{"compound": "Rb₃ScPu₂S₆", "space_group": "C2/m, no. 12", "method": "ML-r²SCAN+rVV10", "phonon cut-off frequency ν_max [1/cm]": 306}
{"compound": "Na₂Li₂ZnCoF₈", "space_group": "P3m1, no. 156", "method": "ML-r²SCAN+U", "phonon cut-off frequency ν_max [1/cm]": 580}
{"compound": "Ag₂PtZr₂F₁₄", "space_group": "P1, no. 1", "method": "ML-r²SCAN", "phonon cut-off frequency ν_max [1/cm]": 672}
{"compound": "Y₂InSbO₇", "space_group": "Imma, no. 74", "method": "ML-r²SCAN", "phonon cut-off frequency ν_max [1/cm]": 792}
{"compound": "Rb₂NaIrH₆", "space_group": "C2/m, no. 12", "method": "ML-r²SCAN", "phonon cut-off frequency ν_max [1/cm]": 2004}
{"compound": "α-K₂AgF₄", "method": "ML-r²SCAN", "phonon cut-off frequency ν_max [1/cm]": 475}
{"compound": "NaSr3SbO6", "space_group": "R-3c", "method": "ML-r²SCAN", "phonon cut-off frequency ν_max [1/cm]": 643}
{"compound": "Y₂Ag₂O₂TeSe", "space_group": "P4mm, no. 99", "method": "ML-r²SCAN", "phonon cut-off frequency ν_max [1/cm]": 566}
{"compound": "Sr₃SeS₂", "space_group": "P3̄m1, no. 164", "method": "ML-r²SCAN+rVV10", "phonon cut-off frequency ν_max [1/cm]": 279}
{"compound": "HfGeO₄", "space_group": "P4/mmm, no. 123", "method": "ML-r²SCAN", "phonon cut-off frequency ν_max [1/cm]": 834}
{"compound": "Na₉CaMg₃Sb₃P₄O₂₃", "space_group": "P2₁/c, no. 14", "method": "ML-r²SCAN", "phonon cut-off frequency ν_max [1/cm]": 1140}
{"compound": "Sc₅Ga₃", "space_group": "P6₃/mcm, no. 193", "method": "ML-r²SCAN", "phonon cut-off frequency ν_max [1/cm]": 276}
{"compound": "GaNb₃O₉", "space_group": "C2/c, no. 15", "method": "ML-r²SCAN", "phonon cut-off frequency ν_max [1/cm]": 985}
{"compound": "Sc₃CeN₄", "space_group": "Cmmm, no. 65", "method": "ML-r²SCAN", "phonon cut-off frequency ν_max [1/cm]": 609}
{"compound": "Mg2V4O9", "space_group": "P42/m", "method": "ML-r²SCAN+U", "phonon cut-off frequency ν_max [1/cm]": 778}
{"compound": "Tl2VF6", "space_group": "Immm", "method": "ML-r²SCAN+U", "phonon cut-off frequency ν_max [1/cm]": 668}